Surrogate-model predictions for possibly hypothetical materials.

ML-r2SCAN run on monoclinic TiNbO7P in Pc, No. 7 finished: vib. free energy (50 K) = 84.9 meV per atom